At the ML-r2SCAN+D3 level, amorphous Ge-S-Ga-Si (37 at.% S, 19 at.% Ga and 4 at.% Si, balance Ge) (remark: a learned potential made the glass) shows an estimated gap without tail states of 1.5 eV. According to ML-HSE, amorphous SiLaTiON (27 at.% Si, 7.8 at.% La, 2.2 at.% Ti, 49.2 at.% O and 13.9 at.% N) (remark: a learned potential made the glass) has an estimated gap with tail states of 3.9 eV. According to ML-HSE, amorphous MgSiSrON (29.9 at.% Mg, 13 at.% Si, 5.3 at.% Sr, 32.6 at.% O and 19.1 at.% N) (remark: a learned potential made the glass) has an estimated gap with tail states of 3.4 eV. According to ML-r²SCAN, amorphous Y35Sb31Ta25Al9 oxide (remark: a learned potential made the glass) has an estimated gap with tail states of 3.6 eV. At the ML-HSE level, amorphous As49Al26Sb25 (remark: a learned potential made the glass) shows an estimated gap without tail states of 1.9 eV. According to ML-HSE, amorphous Se-Sb-Si (39 at.% Sb and 14 at.% Si, balance Se) (remark: a learned potential made the glass) has an estimated gap without tail states of 1.8 eV. At the ML-HSE level, amorphous SiYON (30.9 at.% Si, 3.8 at.% Y, 60.7 at.% O and 4.6 at.% N) (remark: a learned potential made the glass) shows an estimated gap with tail states of 5.2 eV. At the ML-HSE level, amorphous SiSrON (24.3 at.% Si, 16.2 at.% Sr, 48.8 at.% O and 10.7 at.% N) (remark: a learned potential made the glass) shows an estimated gap with tail states of 4.4 eV. At the ML-HSE level, amorphous lanthanum silicon aluminum niobium oxide (Si/(La+Si+Al+Nb) = 0.2, Al/(La+Si+Al+Nb) = 0.2, Nb/(La+Si+Al+Nb) = 0.07) (remark: a learned potential made the glass) shows an estimated gap with tail states of 5.2 eV. According to ML-r2SCAN+D3, amorphous S-As-Ge-Te-Se (24 at.% As, 23 at.% Ge, 11 at.% Te and 7 at.% Se, balance S) (remark: a learned potential made the glass) has an estimated gap without tail states of 1.6 eV. According to ML-r²SCAN, amorphous Ti39Si28Sr24Y9 oxide (remark: a learned potential made the glass) has an estimated gap with tail states of 3.4 eV. According to ML-HSE, amorphous As30Si14S56 (remark: a learned potential made the glass) has an estimated gap without tail states of 2.9 eV. At the ML-r2SCAN+D3 level, amorphous Ge12Sb24Se53Te11 (remark: a learned potential made the glass) shows an estimated gap without tail states of 1.5 eV. According to ML-HSE, amorphous SiAlScON (22.4 at.% Si, 13.2 at.% Al, 3.1 at.% Sc, 45.4 at.% O and 15.9 at.% N) (remark: a learned potential made the glass) has an estimated gap with tail states of 4.4 eV. At the ML-HSE level, amorphous Se-S-Si-Ge (14 at.% S, 13 at.% Si and 10 at.% Ge, balance Se) (remark: a learned potential made the glass) shows an estimated gap without tail states of 2.6 eV. According to ML-HSE, amorphous As24Ge9Se41Te26 (remark: a learned potential made the glass) has an estimated gap without tail states of 1.8 eV.